Task: estimate the ML-r²SCAN result for the V_Lu⁰ defect in lutetium rhodium oxide Lu3RhO6 (Ia-3, no. 206) (Lu-rich limit).
Answer: formation energy 10.9 eV

Q: What does ML-r²SCAN give for a (01-11) slab of niobium indium nitride NbIn2N2 (P-3m1, no. 164)?
A: The workfunction is 3.8 eV.

Task: estimate the ML-HSE06 + spin-orbit coupling result for the Ga0.125Al0.875Sb/In0.0625Ga0.9375As0.3125Sb0.6875 heterojunction on ZnTe(001) (remark: this method failed a lab check).
Answer: CBO (In0.0625Ga0.9375As0.3125Sb0.6875 − Al0.875Ga0.125Sb) -0.7 eV

Task: estimate the ML-r²SCAN result for a (131) slab of NbRu6Ga5 intermetallic (Cmmm, no. 65).
Answer: r²SCAN ΔE_ads(F) -1.0 eV

Q: What does ML-r²SCAN give for Cr2PoO8 (Fd-3m)?
A: The ΔEf is -1.5 eV atom⁻¹.

Task: estimate the ML-r2SCAN with HSE06's shift result for amorphous Al68Co22Si10 oxide (remark: a learned potential made the glass; this method failed a lab check).
Answer: estimated Eg (Tauc) 4.4 eV

Q: What does ML-r2SCAN+rVV10 give for ordered CaS0.5Se0.5 (100) (Fd-3m, no. 227)?
A: The E_vac − E_VBM is 5.0 eV.

Task: estimate the ML-r2SCAN+rVV10 result for Ag2MgGeTeSe3 (Cm, no. 8).
Answer: shear modulus μ 13 GPa

Q: What does ML-r2SCAN with HSE06 band edges give for the H_i defect in strontium hafnium sulfide (Pnma, no. 62) (under the most favorable growth conditions for the defect) (remark: further charges may be stable)?
A: The formation energy (EF = Eg/2) is 0.9 eV.

Q: What does ML-r2SCANh give for the lithium tin oxide Li2Sn6O13 (C2/m, no. 12)?
A: The total (electronic + ionic) dielectric constant is 9.

Q: What does ML-r2SCAN+rVV10 with HSE06 band edges give for TiN(001) on AlF3(01−12) (rhombohedral trifluoride structure)?
A: The Schottky barrier to the conduction band is 1.5 eV.

Q: What does ML-r²SCAN give for amorphous Ta62Ge18B20 (remark: a learned potential made the glass; the modulus is about 15% above a fully relaxed glass's)?
A: The modulus of elasticity in tension is 198 GPa.

Q: What does ML-r2SCAN+rVV10 give for TaAs(001) [I41md] on Ir(111) [Fm-3m], lattice match 4 (remark: this method failed a lab check)?
A: The ideal work of separation is 6.0 J m⁻².

Q: What does ML-r2SCAN+rVV10 give for SrLa3SbSe4 (P2/m, no. 10)?
A: The αV/3 at 300 K is 11 ppm/K.

Task: estimate the ML-r2SCAN+rVV10 result for non-crystalline Ga26Al18Sb10B46 (remark: a learned potential made the glass).
Answer: per-atom formation energy 0.0 eV atom⁻¹

Q: What does ML-HSE06 give for the Ge_P defect in AlSiP (P3m1, no. 156) (remark: further charges may be stable)?
A: The E(+1/0) - E_VBM is 0.1 eV.